Task: estimate the ML-r²SCAN result for Al3Rh2Ca (space group Cmcm).
Answer: bulk elastic modulus 105 GPa